Neural-network predictions (not simulated directly).

| Compound | Theory | Remark | Work of separation (WoS) [J/m²] |
|---|---|---|---|
| PdCoO2(01−12) with an Os(0001) overlayer | ML-r2SCAN+rVV10 | this method failed a lab check | 2.60 |
| CaMoO4(112) with a W(110) overlayer | ML-r2SCAN+rVV10 | this method failed a lab check | 1.49 |